LuBr(OH)2 homobilayer (parent space group 62) / ML-r²SCAN+rVV10 (remark: this method failed a lab check) / separation work: 0.747 J/m^2
bilayer CuSe2Cl / ML-r²SCAN+rVV10 (remark: this method failed a lab check) / separation work: 0.284 J/m^2